ML-r²SCAN+rVV10 gives rhombohedral Al$_{2}$TlRbCl$_{8}$ in R-3 an in-plane electron effective mass m*$_{ab}$ of 0.74 m0. ML-r²SCAN+rVV10 gives CsNaIn2I8 in P-3 an in-plane electron effective mass m*$_{ab}$ of 0.62 m0. ML-r²SCAN+U+rVV10 gives K3W2Cl9 in P63/m an in-plane electron effective mass m*$_{ab}$ of 7.1 m0. ML-r²SCAN+rVV10 predicts that rhombohedral GaIn$_{2}$DyBr$_{6}$ in R3 has an in-plane electron effective mass m*$_{ab}$ of 1.14 m0. ML-r²SCAN+rVV10 gives rhombohedral Sr$_{2}$TlKCl$_{6}$ in R3 an in-plane electron effective mass m*$_{ab}$ of 1.11 m0. ML-r²SCAN+U predicts that rhombohedral MgY$_{2}$SiO$_{6}$ in R-3 has an in-plane electron effective mass m*$_{ab}$ of 2.24 m0. ML-r²SCAN+rVV10 gives tetragonal SnCaSb$_{2}$ in I-42d an in-plane electron effective mass m*$_{ab}$ of 0.41 m0. ML-r2SCAN meta-GGA predicts that SrCa2FeH8 in P-3m1 has an in-plane electron effective mass m*$_{ab}$ of 0.90 m0. ML-r2SCAN meta-GGA gives tetragonal MoZnSr$_{2}$O$_{6}$ an in-plane electron effective mass m*$_{ab}$ of 2.17 m0. ML-r²SCAN+rVV10 gives rhombohedral ZnRb$_{2}$Cs$_{2}$Sb$_{2}$ in R-3m an in-plane electron effective mass m*$_{ab}$ of 0.29 m0. ML-r²SCAN+rVV10 predicts that trigonal Tl$_{6}$O$_{2}$Te in P31m has an in-plane electron effective mass m*$_{ab}$ of 0.30 m0. ML-r2SCAN meta-GGA gives tetragonal ScMgSrF$_{7}$ in P4$_{1}$2$_{1}$2 an in-plane electron effective mass m*$_{ab}$ of 25.3 m0. ML-r2SCAN meta-GGA predicts that tetragonal WZrGd$_{2}$O$_{8}$ in I-4 has an in-plane electron effective mass m*$_{ab}$ of 2.33 m0. ML-r²SCAN+rVV10 gives tetragonal HgSrFr$_{2}$Br$_{6}$ in P4/mmm an in-plane electron effective mass m*$_{ab}$ of 0.275 m0. ML-r²SCAN+rVV10 predicts that MgCdZn2Se4 in I-42m has an in-plane electron effective mass m*$_{ab}$ of 0.151 m0. ML-r²SCAN+U predicts that trigonal Mo$_{2}$CrInO$_{8}$ in P-3m1 has an in-plane electron effective mass m*$_{ab}$ of 2.04 m0. ML-r²SCAN+rVV10 predicts that CdI2 in R-3m has an in-plane electron effective mass m*$_{ab}$ of 0.41 m0. ML-r²SCAN+U+rVV10 gives trigonal CaGe$_{2}$Cl$_{6}$ in P-31m an in-plane electron effective mass m*$_{ab}$ of 0.59 m0. ML-r²SCAN+rVV10 predicts that hexagonal MgSr$_{2}$Cs$_{3}$Cl$_{9}$ in P-6 has an in-plane electron effective mass m*$_{ab}$ of 0.45 m0. ML-r²SCAN+rVV10 predicts that tetragonal AuCuRb$_{2}$Br$_{6}$ in I4/mmm has an in-plane electron effective mass m*$_{ab}$ of 0.153 m0. ML-r²SCAN+rVV10 gives rhombohedral Sn$_{21}$H$_{15}$LuO$_{6}$ in R3 an in-plane electron effective mass m*$_{ab}$ of 0.89 m0. ML-r²SCAN+rVV10 predicts that rhombohedral Zn$_{3}$CaCl$_{8}$ in R-3m has an in-plane electron effective mass m*$_{ab}$ of 0.39 m0. ML-r²SCAN+rVV10 predicts that CsTl2I2Br in I4/mmm has an in-plane electron effective mass m*$_{ab}$ of 0.31 m0. ML-r2SCAN meta-GGA predicts that CeMg2H7 in P41212 has an in-plane electron effective mass m*$_{ab}$ of 18.0 m0. ML-r²SCAN+rVV10 predicts that rhombohedral Sn$_{2}$Cd$_{2}$Na$_{5}$Ge$_{2}$Cl$_{17}$ in R3 has an in-plane electron effective mass m*$_{ab}$ of 1.58 m0. ML-r²SCAN+rVV10 gives rhombohedral TlNa$_{2}$AsCl$_{6}$ in R3 an in-plane electron effective mass m*$_{ab}$ of 1.95 m0. ML-r²SCAN+rVV10 gives hexagonal K$_{6}$O$_{2}$Se in P-62m an in-plane electron effective mass m*$_{ab}$ of 0.45 m0. ML-r²SCAN+rVV10 gives trigonal InCa$_{3}$TlTe$_{4}$ in P3m1 an in-plane electron effective mass m*$_{ab}$ of 0.34 m0. ML-r²SCAN+rVV10 gives trigonal Al$_{2}$Mg$_{2}$Te$_{5}$ in P-3m1 an in-plane electron effective mass m*$_{ab}$ of 0.246 m0. ML-r²SCAN+rVV10 gives GaAsSe4 in P-42c an in-plane electron effective mass m*$_{ab}$ of 0.67 m0. ML-r2SCAN meta-GGA gives tetragonal FeDyAsO in P4/nmm an in-plane electron effective mass m*$_{ab}$ of 1.16 m0. ML-r2SCAN meta-GGA predicts that NaNpMo2O8 in I-4 has an in-plane electron effective mass m*$_{ab}$ of 1.83 m0.